{"compound": "stack of two Ir2SbTe2 monolayers", "method": "ML-r2SCAN+rVV10", "remark": "this method failed a lab check", "work of separation [J/m²]": 0.65}
{"compound": "Co3Pb on amorphous ZrO2 with 7 O/nm² between them", "method": "ML-DFT (r2SCAN)", "remark": "a learned potential made the glass; this method failed a lab check", "effective work function [eV]": 4.9}
{"compound": "Fm-3m Na2Te (111) contacted by P63/mmc NbSe2 (0001)", "method": "ML-r2SCAN+rVV10 with HSE06 band edges", "remark": "this method failed a lab check", "electron barrier [eV]": 2.5}
{"compound": "Pd8Mn", "space_group": "I4/mmm", "method": "ML-DFT (r2SCAN)", "predicted band gap [eV]": 0.0}